Approximate values from a learned model for known or invented materials (not simulated directly):

When cubic Sc-Mn-Pd compound ScMnPd2 in Fm-3m is calculated with ML-r²SCAN, the plasma energy is 5.79 eV.